Provenance: each value below was estimated by a machine-learned model emulating the named method, and none was calculated or measured. Some random noise has been added.

With exchange and correlation described by ML-predicted r²SCAN, the work of separation for Re (0001) on WO₃ (010) (monoclinic tungsten trioxide type) with 8.1e14 atoms/cm² of Cl between them (remark: not checked against measurements) is 0.1 J m-2.
With exchange and correlation described by ML-predicted r²SCAN+rVV10, the relaxed separation energy per unit area for Rh (111) on ZrO₂ (1̄11) (baddeleyite structure) with S at an areal density of 9.0 nm^-2 trapped beneath the film (remark: this method failed a lab check: a work of adhesion's change between two substrates) is 0.31 J m-2.
Density functional theory with ML-predicted r²SCAN+rVV10 puts the relaxed adhesion energy (work per area to split the interface, minimized over which surface keeps the impurity) for a film of Pd (001) on CdF₂ (111) (fluorite type) with Cl impurities at 8.8e14 cm⁻² at the interface (remark: this method failed a lab check: a work of adhesion's change between two substrates) at 0.4 J m-2.
Using ML-predicted r²SCAN+rVV10, we find that the separation energy per unit area (after relaxation, impurity kept on the side that minimizes the energy) for Rh (111) on VN (001) (rock salt type) with 5.4 Cl atoms per square nanometre where the two meet (remark: this method has passed no lab check, and failed one on pairs that react) is 0.6 J m-2.
Method: ML-predicted r²SCAN+rVV10; property: work of separation (relaxed, with the impurity staying on whichever surface gives the lower energy); structure: TiAl (101)/Hf-terminated SrHfO₃ (101) (orthorhombic perovskite type) with a sheet density of 6.8e14 Zr atoms per cm² between film and substrate (remark: this method failed a lab check: a work of adhesion's change between two substrates); value: 2.31 J m-2.
What does ML-predicted r²SCAN give for the work of separation after relaxation of Mo₂C (111) (ζ-Fe2N type) covered first with 5.4e14 atoms/cm² of F and then with Bi (0001) (remark: not checked against measurements)? 0.29 J m-2.
The predicted relaxed work of separation for W (110) on TaN (001) (rock salt structure) with 1/4 ML of S where the two meet (remark: not checked against measurements), using ML-predicted r²SCAN, is 1.7 J m-2.
Estimated relaxed separation energy per unit area for an interface holding 1/4 ML of C between Ta (110) and ZrO2-terminated BaZrO₃ (001) (cubic perovskite type) (remark: this method failed a lab check: a work of adhesion's change between two substrates) (ML-predicted r²SCAN+rVV10): about 2.00 J m-2.
Property: relaxed interfacial work of separation; system: the W (110)/TaN (101̄0) (tungsten carbide structure) interface after the addition of 1.1e15 Cr atoms per square centimetre (remark: not checked against measurements); ML-predicted r²SCAN value: 3.0 J m-2.
The ML-predicted r²SCAN result for the relaxed work of separation of Ag (111)/LaOBr (001) (matlockite type) with 8.2 atoms of S per square nanometre between film and substrate (remark: not checked against measurements) is 0.1 J m-2.
We report the ML-predicted r²SCAN+rVV10 work of adhesion (energy per area to part the interface into relaxed surfaces, leaving the impurity where the energy is lower) for the W (110)/ZrO₂ (110) (polar orthorhombic hafnia structure) boundary decorated with 1/3 ML of H (remark: this method failed a lab check: a work of adhesion's change between two substrates) as 1.8 J m-2.
